HfBeTeO<sub>6</sub> (space group P-31c, trigonal) / ML-DFT-r2SCAN / width of the largest phonon bandgap 37 cm-1
BiCaLiF<sub>6</sub> (space group Pm, monoclinic) / ML-r2SCAN+U / ω<sub>max</sub> 539 cm-1